Approximate values: calculated results with some random noise added.

The approximate r²SCAN+rVV10 ideal work of separation for the In(101)/ZnO(11−20) (wurtzite structure) interface (remark: this method failed a lab check: a work of adhesion's change between two substrates) is about 1.09 J/m².
The ideal work of separation that approximate r²SCAN+rVV10 assigns to FeS2(100) grown on BaWO4(001) is about 0.8 J/m².
According to approximate r²SCAN+rVV10, the ideal work of separation for Sn(100) on TiO2(101) (rutile structure) (remark: this method failed a lab check: a work of adhesion's change between two substrates) equals about 1.03 J/m².
At the approximate r²SCAN+rVV10 level, the ideal work of separation for SrWO4(001) grown on AlP(100) is about 2.15 J/m².
In this work, the ideal work of separation for monoclinic ZrO2(11-1) grown on InSb(100) at the approximate r²SCAN+rVV10 level is 0.6 J/m².
Property: ideal work of separation; system: the Ag(111)/LiYF4(112) (scheelite structure) interface (remark: this method failed a lab check: a work of adhesion's change between two substrates); approximate r²SCAN+rVV10 value: about 0.57 J/m².
In this work, the ideal work of separation for Ca4Sb2O(001) grown on hexagonal GaN(10-10) at the approximate r²SCAN+rVV10 level is 0.96 J/m².
For the ideal work of separation for cubic LaAlO3(110) grown on Nb2O5(100), the approximate r²SCAN+rVV10 value is about 1.29 J/m².
Approximate r²SCAN+rVV10 puts the ideal work of separation for Sb(01-15) grown on Sr2Si(001) (remark: this method failed a lab check: work of separation) at 1.0 J/m².
Modelling TiN(001) on B-ended MgB2(0001) (aluminium diboride structure) (remark: this method failed its lab check) with approximate r²SCAN+rVV10, one finds that the ideal work of separation is 2.9 J/m².
